Machine-learning estimates for real and hypothetical materials (not calculations).

Task: estimate the ML-r2SCAN result for Zr$_2$Al$_4$Fe$_2$Ni$_5$ in P2.
Answer: absorptive part of the interband relative permittivity at 5 eV 8.9

Task: estimate the ML-r2SCAN result for La4CoAu2 in C2/m.
Answer: absorptive part of the interband relative permittivity at 5 eV 5.84

Q: What does ML-r2SCAN+rVV10 give for La$_4$SbNTe$_2$ in P2/m?
A: The absorptive part of the interband relative permittivity at 5 eV is 9.1.

Q: What does ML-r2SCAN give for La$_2$Pd$_7$Al$_{12}$ in P$\bar{6}$?
A: The absorptive part of the interband relative permittivity at 5 eV is 7.43.

Task: estimate the ML-r2SCAN result for Zn$_4$Fe$_2$Ni$_2$Rh in Pc.
Answer: absorptive part of the interband relative permittivity at 5 eV 7.28

Q: What does ML-r2SCAN give for Si$_2$Pd$_3$Rh in Cmmm?
A: The absorptive part of the interband relative permittivity at 5 eV is 7.90.

Q: What does ML-r2SCAN give for NiTi$_4$Zn$_3$ in Immm?
A: The absorptive part of the interband relative permittivity at 5 eV is 7.26.

Q: What does ML-r2SCAN give for MoFe$_3$Al$_4$ in P4/mmm?
A: The absorptive part of the interband relative permittivity at 5 eV is 9.2.

Task: estimate the ML-r2SCAN result for Y$_4$RhPd$_5$ in P4/mmm.
Answer: absorptive part of the interband relative permittivity at 5 eV 8.8

Q: What does ML-r2SCAN give for Pt2Ag2B in P4/mbm?
A: The absorptive part of the interband relative permittivity at 5 eV is 6.79.

Task: estimate the ML-r2SCAN+rVV10 result for Y3S4 in R-3m.
Answer: absorptive part of the interband relative permittivity at 5 eV 6.11

Q: What does ML-r2SCAN give for La19ScInRu2Au in P-4?
A: The absorptive part of the interband relative permittivity at 5 eV is 4.52.